Predictions of a model fitted to DFT for known or invented materials.

According to ML-r2SCAN+rVV10, Zr4PBi5 [C2/m, no. 12] has a transverse sound velocity of 2.08 km/s.
At the ML-r2SCAN level, CoIrSi2 [P21/m, no. 11] shows an AU of 0.45.
At the ML-r2SCAN+rVV10 level, CaMg2SeS2 [R-3m] (at 300 K) shows a median phonon group velocity (heat-carrying modes) of 3.01 km/s.
At the ML-r2SCAN+rVV10 level, Zr12Te12MoSe7 [R3m, no. 160] shows a volume of 26.1 Å³/atom.
According to ML-r2SCAN, HfCoH3 [Cmcm, no. 63] has a density of states at the Fermi level of 0.179 per eV per atom.
At the ML-r2SCAN level, CoZnEuO4 [Imma, no. 74] shows an effective hole mass for density of states calculations of 2.99 m0.
According to ML-r2SCAN+rVV10, Bi4VSe7 [P-3m1, no. 164] has an elastic stiffness C12 of 29 GPa.
At the ML-r2SCAN level, FrRb2Na(TeO3)2 [P321, no. 150] shows an ab-plane hole mass of 7.3 m0.